Note: every value here is a machine-learned estimate of the named method's result; none was calculated or measured. Some random noise has been added.

Within the ML-predicted HSE06 approximation, the incremental interstitial binding energy for the defect in α-Ge made by adding interstitial molybdenum to a monovacancy with one Bi substituted in its first shell (remark: all defects neutral) takes the value 2.5 eV.
The ML-predicted HSE06 binding energy (positive if they attract) (between neutral defects) for the complex formed by a substitutional Cd dopant and a B interstitial in Si is about 2.39 eV.
Modelling Nb on Si's site next to interstitial F in zinc-blende SiGe (F-43m, an ordered alloy) with ML-predicted HSE06, one finds that the binding energy (positive if they attract) (between neutral defects) is 1.89 eV.
Turning to the (Pt_Si + Se_Ge) complex in zinc-blende SiGe (alloy in an ordered configuration), the ML-predicted HSE06 association energy (positive means attraction) for neutral defects amounts to 2.23 eV.
System: the Cd_Ge-Cr_Ge associate in zinc-blende Si₀.₅Ge₀.₅ (F4̄3m, ordered alloy phase); functional: ML-predicted HSE06; pairing energy (neutral pair from neutral constituents, positive if bound): 0.5 eV.
Method: ML-predicted HSE06; property: binding energy (positive if they attract) (between neutral defects); structure: the Cd-F pair (Cd_Ge–F_i) in zinc-blende SiGe (F-43m, cubic, alloy in an ordered configuration); value: 1.3 eV.
The binding energy of the added interstitial that ML-predicted HSE06 assigns to the complex formed when an extra niobium atom between lattice sites joins a single Sn3V defect in diamond cubic Si (Fd-3m) (remark: all defects neutral) is 1.6 eV.
Within ML-predicted HSE06, the association energy (isolated defects minus complex) for neutral pair from neutral constituents for As on Si's site next to Ba on Si's site in zinc-blende SiGe (F-43m, an ordered alloy) comes to 1.62 eV.
The table lists the ML-predicted HSE06 trapping energy (energy released when the neutral cluster binds one more neutral interstitial) for the Hf_i defect attached to a monovacancy with four B substituted in its first shell in Si-I as about 4.94 eV.
The ML-predicted HSE06 functional places the binding energy (positive if they attract) (between neutral defects) for a substitutional As impurity paired with a substitutional Hf impurity in diamond-cubic germanium (No. 227) at about 1.6 eV.
The ML-predicted HSE06 capture energy (drop in energy on adding one neutral interstitial to the neutral cluster) for silver at an interstitial site added to the dopant-decorated vacancy CV in diamond cubic silicon (Fd-3m, cubic) is 4.9 eV.
Evaluating the complex binding energy (energy released on pairing) for neutral defects for the Al_i-N_i complex in diamond-cubic Ge with ML-predicted HSE06 gives 2.6 eV.
